Approximate values from a learned model:

ML-r2SCAN gives the cadmium zirconium sulfide Cd6ZrS8 [Fm-3m, #225] a shear modulus μ of 30.7 GPa.

ML-r2SCAN gives ZnAl2SiP4 [Cm, #8] a total (electronic + ionic) dielectric constant of 10.5.

ML-HSE06 predicts that C12F10N4 [P2_1/c, #14] has an estimated band gap of 3.61 eV.

ML-r2SCAN+rVV10 with HSE06 band edges predicts that NbC(100)/h-BN monolayer (remark: this method failed a lab check) has an n-type Schottky barrier of 2.13 eV.

ML-r2SCAN gives LiGe2N3 [R3m] an electron band mass of 0.28 m₀.

ML-r2SCAN+rVV10 gives a (100) slab of Hf-Ru-Sn compound Hf5Ru8Sn3 [Pm-3m, #221] a vacuum work function of 3.65 eV.

ML-r2SCAN with HSE06 band edges predicts that Gd on diamond(111) (remark: this method failed a lab check; 4f levels left out) has an n-type Schottky barrier of 3.99 eV.

ML-r2SCAN predicts that AuAl2 on Ge(110) has an interfacial energy of 0.90 J/m^2.